Estimated by a model fitted to DFT

According to surrogate HSE06, the As_B-Cu_i complex in bulk hexagonal BN has an energy released by the reaction As_B(0) + Cu_i(0) → As_B–Cu_i(0) of 1.93 eV.

According to estimated HSE06, diffusing Pd interstitials carrying total charge +1 in zinc-blende CdTe has a hopping barrier for long-range diffusion of 0.36 eV.

According to surrogate HSE06, a single Mg atom replacing Sn paired with Zn on the Sn sublattice at nearest-neighbour distance in alpha-SnO in P4/nmm (remark: shallow levels aren't counted) has a transition level below conduction band (0/-1) of 0.22 eV.

At the surrogate r2SCAN level, Co_i in charge state +2 in rutile GeO2 shows an activation energy for migration of 0.51 eV.

According to ML-HSE06, an interstitial Fe atom immediately neighbouring Ca occupying one Al site in α-Al2O3 (remark: shallow levels aren't counted) has a thermodynamic charge transition level (+3/+2) from the valence band of 0.19 eV.

According to ML-predicted HSE06, N on O's site next to interstitial K in monoclinic HfO2 in P21/c has a binding energy associated with N_O(+2) + K_i(+1) → N_O–K_i(+3) of -0.29 eV.

According to surrogate HSE06, chlorine replacing a carbon atom next to a chromium interstitial in diamond (remark: shallow levels aren't counted) has a transition level for +2/+1 relative to the VBM of 1.54 eV.

According to ML-estimated r2SCAN, Ba(i) with charge +2 in SnO2 (rutile) has a long-range migration barrier of 1.43 eV.

At the ML-HSE06 level, a complex of Cl substituting for C and the Fe interstitial at nearest-neighbour separation in 4H-SiC (remark: shallow levels aren't counted) shows a ε(+3/+2) referenced to the valence band edge of 1.43 eV.

At the estimated HSE06 level, the first-neighbour pair formed by the Ca-on-Si substitution and Re substituting for Si in α-quartz SiO2 shows a binding energy (attraction positive) for Ca_Si(-2) + Re_Si(0) → Ca_Si–Re_Si(-2) of 0.44 eV.

According to estimated HSE06, C on La's site next to interstitial Ni in hexagonal La2O3 in P-3m1 has a neutral binding energy of 1.83 eV.

At the ML-HSE06 level, the interstitial Ge atom, q = +4 in Y3Al5O12 in Ia-3d (garnet) shows a long-range migration barrier of 1.39 eV.

According to ML-HSE06, an extra Ni atom between lattice sites and Ca occupying one In site on neighbouring sites in c-In2O3 has a binding energy (Fermi level at the host's own trapped hole's level) of 0.51 eV.

According to surrogate HSE06, substitutional Sn on the Ge site directly beside the Pt_Si substitutional defect in SiGe, ordered as zinc blende (the real alloy is random) has a binding energy, neutral complex from neutral partners of 0.27 eV.

At the ML-r2SCAN level, Ag on interstitial sites in the +2 charge state in AlN in P63mc (wurtzite) shows a migration barrier of 1.11 eV.

According to surrogate HSE06, Ga replacing a N atom paired with an O interstitial in wurtzite GaN in P63mc has a binding energy of the pair in charge state -2 of 1.36 eV.